Please note that all values here are machine-learned estimates of the indicated method's results, not actual calculations or measurements. Some random noise has been added.

The ML-predicted DFT (r2SCAN) bulk-to-interface segregation energy for an interstitial Na atom at the buried interface of a-HfTiO4-covered Si(001) (remark: an idealized interface; a learned potential made the glass) is -3.8 eV.
According to ML-predicted DFT (r2SCAN), the minimum segregation energy (interface minus semiconductor interior, at the most favourable site) for the Au interstitial where BaSi (relaxed from COD 2311051) meets Si(001) (remark: an idealized interface) equals about -2.8 eV.
This section concerns a fluorine–zinc defect pair (F_{i}–Zn_{i}) in CuAu-I ordered InGaAs2 (an ordered alloy), whose binding energy (positive if they attract) (between neutral defects) in ML-predicted hybrid DFT (HSE06) is about 0.9 eV.
Result for the Mn interstitial held at the MgV complex in α-Ge, ML-predicted hybrid DFT (HSE06) level, capture energy (drop in energy on adding one neutral interstitial to the neutral cluster): about 2.3 eV.
For the Mo(110)/TaN-terminated Ta2N(10-11) boundary decorated with C at 0.80 monolayer coverage (remark: this method has passed no lab check, and failed one on pairs that react), ML-predicted r2SCAN+rVV10 gives the relaxed work of separation as about 3.34 J/m².
We consider a substitutional P atom at the boundary between Si(110) and a film of CaSi (CrB type) (remark: an idealized interface), for which the ML-predicted DFT (r2SCAN) segregation energy (negative when the best interface site is more stable than a site inside the semiconductor) is about -1.2 eV.
The interfacial work of separation that ML-predicted DFT (r2SCAN) assigns to Ti(0001) in contact with SnO2(110) across an interface containing 2.3 atoms of O per square nanometre (remark: not checked against measurements) is 6.1 J/m².
Checked the ML-predicted hybrid DFT (HSE06) pairing energy (neutral pair from neutral constituents, isolated defects minus complex) for the H<sub>N</sub>-Ni<sub>Al</sub> complex in AlN and got about 2.2 eV.
For the best-site segregation energy (interface minus semiconductor interior) for an interstitial Zr atom at the interface between Ni3Ge and Si(111) (remark: an idealized interface), the ML-predicted DFT (r2SCAN) value is -2.0 eV.
For reference, the ML-predicted DFT (r2SCAN) relaxed adhesion energy (work per area to split the interface, minimized over which surface keeps the impurity) for the Co(0001)/baddeleyite-structured ZrO2(001) boundary decorated with 1.2e15 Cl atoms per square centimetre (remark: not checked against measurements) is 0.4 J/m².
Within the ML-predicted hybrid DFT (HSE06) approximation, the binding energy (positive if they attract) (between neutral defects) for S in an interstitial position next to a substitutional Zr dopant (Sᵢ–Zr_Si) in silicon takes the value about 2.44 eV.
The ML-predicted DFT (r2SCAN) relaxed separation work for a film of CuAu(101) on rock salt-structured TaN(110) with a sheet density of 8.6e14 F atoms per cm² at the interface (remark: not checked against measurements) is 0.05 J/m².
The predicted overall cluster binding energy (all species neutral, positive when more stable than the fully separated parts) for a monovacancy with two Si and two Zn substituted in its first shell in diamond-cubic Ge (Fd-3m), using ML-predicted hybrid DFT (HSE06), is 1.60 eV.
Q: What is the ML-predicted hybrid DFT (HSE06) binding energy E_b for neutral pair from neutral constituents (isolated defects minus complex) for the Cu–vacancy complex (Cu(i)–V(Mg)) in B1 MgO? A: 8.61 eV.
If you need the pairing energy for neutral pair from neutral constituents (isolated defects minus complex) for the complex formed by a S substitutional on O and C at an interstitial site (S_{O}–C_{i}) in ZnO (zinc oxide), ML-predicted hybrid DFT (HSE06) gives -0.14 eV.
The neutral-interstitial binding energy for interstitial Au added to a single Zn2V defect in silicon, according to ML-predicted hybrid DFT (HSE06), is 4.4 eV.
For a system consisting of Cl$_{\mathrm{As}}$-H$_{\mathrm{As}}$ in zinc blende boron arsenide, the ML-predicted hybrid DFT (HSE06) binding energy (positive if they attract) (between neutral defects) is about 1.40 eV.
The ML-predicted DFT (r2SCAN) functional places the interfacial segregation energy for an extra Zr atom between lattice sites in the interfacial region of Ir2Si/Ge(110) (remark: an idealized interface) at about -3.10 eV.
